{"compound": "rhombohedral Li6TlNbO6", "space_group": "R-3m, No. 166", "method": "ML-r2SCAN", "electron effective mass [m₀]": 1.28}
{"compound": "cubic CrPS", "space_group": "P2_13, No. 198", "method": "ML-r2SCAN", "electron effective mass [m₀]": 2.31}
{"compound": "triclinic K3Rb3H2Se6O22", "space_group": "P-1, No. 2", "method": "ML-r2SCAN", "electron effective mass [m₀]": 0.71}
{"compound": "monoclinic InGa2Te3", "space_group": "C2/m, No. 12", "method": "ML-r2SCAN", "electron effective mass [m₀]": 0.33}
{"compound": "monoclinic Na2Cd3O4", "space_group": "C2/m, No. 12", "method": "ML-r2SCAN", "electron effective mass [m₀]": 0.232}
{"compound": "Li2CaMnBr6", "space_group": "R3", "method": "ML-r2SCAN+U+rVV10", "electron effective mass [m₀]": 10.7}
{"compound": "orthorhombic In3CrF6", "space_group": "Pmn2_1, No. 31", "method": "ML-r2SCAN+U", "electron effective mass [m₀]": 0.84}
{"compound": "orthorhombic TlSr2ScO5", "space_group": "Ima2, No. 46", "method": "ML-r2SCAN", "electron effective mass [m₀]": 0.51}